# Properties predicted by machine learning for real and hypothetical materials (not calculations)

crystal, symmetry, theory, remark, result
Y3PtSn2, Pnma, ML-r2SCAN, -, minimum Drude plasma frequency over polarization directions 1.30 eV
YbZn4, C2/m, ML-r2SCAN, -, spectral reflectance R(λ) at 550 nm 65.5 %
Ga0.1875In0.8125P/AlSb0.5625As0.4375 on GaSb(001), -, ML-HSE06 + spin-orbit coupling, -, estimated band gap of the first layer 0.76 eV
Y2MgSn7, P-4, ML-r2SCAN, "probably metallic, and in good metals electrons carry most of the heat", glass limit of κ_lat 0.464 W/mK